The numbers that follow are not calculations or measurements: all are machine-learned estimates of what the specified method would give. Some random noise has been added.

System: diamond-cubic Ge (Fd-3m) containing the B_i defect attached to a vacant site bordered by one Ga in substitutional positions (remark: all defects neutral); functional: surrogate hybrid DFT (HSE06); stepwise interstitial binding energy: about 5.7 eV.
For the H-Sc pair (H_i–Sc_Si) in Si (silicon), the surrogate hybrid DFT (HSE06) pairing energy (neutral defects, > 0 is attractive) is about 2.1 eV.
For Ta on La's site next to interstitial Na in rhombohedral LaAlO3 (R-3c), the binding energy for neutral pair from neutral constituents (positive = bound) at the surrogate hybrid DFT (HSE06) level of theory is 2.7 eV.
Surrogate hybrid DFT (HSE06) binding energy (positive if they attract) (between neutral defects) for N on O's site next to interstitial Fe in theta-Al2O3 (C2/m): 4.4 eV.
The surrogate hybrid DFT (HSE06) result for the binding energy of the complex (neutral pair from neutral constituents, positive = bound) of interstitial Ti next to a Ga substitutional in diamond (C) is about 5.61 eV.
Note that the surrogate hybrid DFT (HSE06) association energy (neutral defects, isolated defects minus complex) for the Ca_Zn–As_O pair in B4 ZnO is about -0.7 eV.
At the surrogate r2SCAN+rVV10 level, the relaxed separation energy per unit area for an overlayer of CuZn(110) on N-ended TaN(0001) (tungsten carbide structure) with Cl at an areal density of 7.4 nm^-2 at the buried interface (remark: this method has passed no lab check, and failed one on pairs that react) is 0.4 J/m².
With exchange and correlation described by surrogate hybrid DFT (HSE06), the pairing energy (neutral defects, positive = bound) for a substitutional H atom adjacent to a substitutional Fe atom in C (No. 227) is 4.9 eV.
The surrogate DFT (r2SCAN) prediction for the segregation energy (final minus initial energy as the dopant leaves the semiconductor interior for the best interface site) of interstitial Pd placed at the IrO$_2$-on-Si(110) interface (remark: an idealized interface) is -1.0 eV.
With the surrogate hybrid DFT (HSE06) functional, the binding energy E_b for neutral pair from neutral constituents (energy cost of separating the pair) for the boron-palladium pair (B_i–Pd_Ge) in tetragonal germanium dioxide works out to about 3.0 eV.
As for Ru_i–Si_O in rutile germanium dioxide (P42/mnm), the association energy (positive if bound) for neutral pair from neutral constituents with surrogate hybrid DFT (HSE06) comes out at 3.7 eV.
